Crystal  Space group  System  Theory  Remark  Result
monoclinic LiCaScAl4W7N16  C2/c, #15  -  ML-r²SCAN  -  static k value 21.5
amorphous SiN0.8O0.8/AlGaAs2 heterojunction  -  -  ML-r2SCAN with hybrid band edges  a learned potential made the glass; this method failed a lab check  conduction band offset (Si1O0.8N0.8 relative to AlGaAs2) 2.24 eV
monoclinic CsSbS2  P21/c, #14  -  ML-r²SCAN  -  E_form -0.89 eV atom⁻¹
triclinic cadmium yttrium niobium oxide (CdYNbO5)  P1, #1  -  ML-r²SCAN  -  predicted bandgap energy 3.18 eV
In0.625Ga0.375As0.6875P0.3125/Al0.3125Ga0.6875As0.9375Sb0.0625 interface grown on InAs0.8125Sb0.1875(001)  -  -  ML-HSE06+SOC  this method failed a lab check  conduction band offset (Al0.3125Ga0.6875As0.9375Sb0.0625 relative to In0.625Ga0.375As0.6875P0.3125) 0.28 eV
cubic ZrB12(100) on a cubic GeTe(100) substrate  -  -  ML-r2SCAN+rVV10 with HSE06 band edges  this method failed a lab check  Ec − EF at the interface 0.40 eV
Heusler ErPd2Sn  -  -  ML-r²SCAN  -  E_form -0.91 eV atom⁻¹
Ca2SnS3  Immm  (010) surface, from the bulk band edges  ML-r²SCAN  -  IP 4.07 eV
amorphous (Y2O3)0.818(MgO)0.182  -  -  ML-r²SCAN  a learned potential made the glass  dielectric constant κ (static) 17.8
rhombohedral Al(H2PO4)3  R3c, #161  -  ML-r²SCAN  -  CBM effective mass 0.54 m_e
cubic intermetallic Sr9Al2In4Au9  Pm-3, #200  (111) facet  an ML model of the study of adsorption in HSE06+D4 (starting from r2SCAN's structures)  -  adsorption energy E_ads of HCOO calculated using HSE06 with the D4 dispersion correction -3.44 eV
amorphous (SnO2)0.561(In2O3)0.22(ZnO)0.159(SiO2)0.061  -  -  ML-r2SCAN+rVV10  a learned potential made the glass  Young's modulus of elasticity 114 GPa
monoclinic Mg6Fe7CoH5O20  P21/c, #14  -  ML-r2SCAN+U  -  shear modulus G 83 GPa
Sc2GaSi  Amm2  -  ML-r²SCAN  -  ωp 3.66 eV
monoclinic copper mercury vanadium oxide (CuHg2V3O12)  C2/c, #15  -  ML-r2SCAN+U  -  shear modulus G 16.8 GPa
Al(100) contact to single-layer GaS  -  -  ML-r2SCAN+rVV10  -  rigid work of separation 0.27 J/m2
rhombohedral CoNi4GeSe2  R3m, #160  -  ML-r²SCAN  -  shear modulus G 37.9 GPa
Au3Tl on amorphous ZrO2 with 2 O/nm² between them  -  -  ML-r²SCAN  a learned potential made the glass  unrelaxed work of adhesion 1.60 J/m2
MoOsB3  P63mc  -  ML-r²SCAN  without LO-TO splitting  highest phonon wavenumber at q = 0 (without LO–TO splitting) 802 cm⁻¹
monoclinic calcium lanthanum oxide (Ca2La2O5)  P21/c, #14  (100) facet, from the bulk band edges  ML-HSE  -  IP 5.00 eV
orthorhombic Zr4Ge3As4Te  Pmm2, #25  -  ML-r²SCAN  -  predicted bandgap energy 0.00 eV
monoclinic Al2(CN2)C  Cm, #8  -  ML-r2SCANh  -  high-frequency dielectric constant ε∞ 4.13
monoclinic CaYSbSe4  P2/m, #10  -  ML-r2SCAN+rVV10  -  CBM effective mass 0.38 m_e
tetragonal TeMo2O6  P42/mnm, #136  -  ML-r²SCAN  -  E_form -1.63 eV atom⁻¹
tetragonal intermetallic Fe4Rh  I4/m, #87  -  ML-r²SCAN  -  ωp 5.46 eV
HfRh3 on CdZnTe2(110)  -  -  ML-r²SCAN  -  interfacial energy γ 0.73 J/m2
rhombohedral intermetallic Mg2CrCo3  R-3m, #166  -  ML-r²SCAN  -  predicted bandgap energy 0.00 eV
hexagonal intermetallic Ta14WRu  P6/mmm, #191  neutral vacant ruthenium site (Va_Ru), Ru-rich  ML-HSE  -  E_f 3.86 eV
InP/CdSe0.5S0.5 interface grown on ZnTe(001)  -  -  ML-HSE06+SOC  this method failed a lab check  valence band offset (InP relative to CdS0.5Se0.5) 0.64 eV
cubic barium oxide (BaO)  Fm-3m, #225  calcium at the barium position (Ca_Ba)  an ML model of the study of a defect (r2SCAN, against HSE06's band edges)  further charges may be stable  defect formation energy (DFE) with EF at the center of the band gap, under defect-favoring growth conditions 0.34 eV
trigonal LaSbSi2  P-3m1, #164  -  ML-r²SCAN  -  shear modulus G 29.1 GPa
Mn  I-43m  dilute Au solute  ML-r²SCAN  -  dissolution energy from the elemental solute -0.39 eV